Machine-learning estimates, not calculations

Compound & Symmetry & System & Theory & Remark & Result \\
\hline
4H-SiC & P63mc & single Se atom replacing Si as a nearest neighbour of the N interstitial & ML-HSE06 & shallow levels aren't counted & E(0/-1) − E_VBM 2.53 eV \\
polar orthorhombic HfO2 & - & interstitial Co next to interstitial Mn & estimated HSE06 & - & pair binding energy for a Fermi level at the host's own trapped hole's level -2.27 eV \\
monoclinic ZrO2 & - & I on the O site paired with a O vacancy in charge state -1 & ML-HSE06 & - & rate-limiting migration barrier 3.27 eV \\